Approximate values from a learned model for known or invented materials (not simulated directly)

At the ML-r²SCAN with HSE06 band edges level, the PtPb₄–In₂AsP (110) interface (remark: this method failed a lab check) shows a φBn of 0.07 eV.

According to ML-r²SCAN with HSE06 band edges, the YIn₃–Si (100) interface, with As segregation (remark: this method failed a lab check) has a φBn of 0.11 eV.

According to ML-r²SCAN with HSE06 band edges, the Tm–β-Ga₂O₃ (001) interface (remark: this method failed a lab check; 4f levels left out) has a φBn of -0.05 eV.

According to ML-r²SCAN with HSE06 band edges, the FeB₄–ZnSe (001) interface (remark: this method failed a lab check) has a φBn of 1.05 eV.

At the ML-r²SCAN with HSE06 band edges level, the ZrNi₂Si₂–O-terminated diamond (100) interface (remark: this method failed a lab check) shows a φBn of 3.11 eV.

At the ML-r²SCAN with HSE06 band edges level, the YB₁₂–ZnO (000-1) interface (remark: this method failed a lab check) shows a φBn of -0.05 eV.

At the ML-r²SCAN with HSE06 band edges level, the PdSn–SiGe (110) interface (remark: this method failed a lab check) shows a φBn of 0.78 eV.

According to ML-r²SCAN with HSE06 band edges, the RhIn–GaN (10-10) interface (remark: this method failed a lab check) has a φBn of 1.43 eV.

According to ML-r²SCAN with HSE06 band edges, the RhTe–Ge (111) interface (remark: this method failed a lab check) has a φBn of 0.61 eV.

According to ML-r²SCAN with HSE06 band edges, the NbB₂–CdZnTe₂ (110) interface (remark: this method failed a lab check) has a φBn of 0.48 eV.

At the ML-r²SCAN with HSE06 band edges level, the Ni₂P–AlN (10-10) interface (remark: this method failed a lab check) shows a φBn of 2.58 eV.

At the ML-r²SCAN with HSE06 band edges level, the Ti₂Pd₃–Si (110) interface, with As segregation (remark: this method failed a lab check) shows a φBn of 0.42 eV.